# Approximate values from a learned model for known or invented materials

We ran ML-r²SCAN+rVV10 on AlGaAs2(100) [P-4m2] [zincblende (110)] on Mg4Ta2O9(0001) [P-3c1] (remark: this method failed a lab check) and found that its ideal work of separation is 0.54 J m-2.

When PbF2(111) [Fm-3m] on CaMg2N2(0001) [P-3m1] is calculated with ML-r²SCAN+rVV10 (remark: this method failed a lab check), the ideal work of separation is 0.91 J m-2.

When ScB2(0001) [P6/mmm] on Cu3NbS4(110) [P-43m] is calculated with ML-r²SCAN+rVV10 (remark: this method failed a lab check), the ideal work of separation is 2.66 J m-2.

When F-43m ZnTe(110) on Fm-3m NbN(100) is calculated with ML-r²SCAN+rVV10 (remark: this method failed a lab check), the ideal work of separation is 0.74 J m-2.

When ZrO2(101) [P42/nmc] on Bi12SiO20(110) [I23] is calculated with ML-r²SCAN+rVV10 (remark: this method failed a lab check), the ideal work of separation is 1.06 J m-2.

When Xe(111) [Fm-3m] on Ca3WO6(001) [P21/c] is calculated with ML-r²SCAN+rVV10 (remark: this method failed a lab check), the ideal work of separation is 0.21 J m-2.

When NbB2(11-20) [P6/mmm] on BaSe(100) [Fm-3m], fit 2 is calculated with ML-r²SCAN+rVV10 (remark: this method failed a lab check), the ideal work of separation is 1.10 J m-2.

We ran ML-r²SCAN+rVV10 on Si3N4(10-10) [P63/m] on CdSe(111)A [F-43m] (remark: this method failed a lab check) and found that its ideal work of separation is 1.32 J m-2.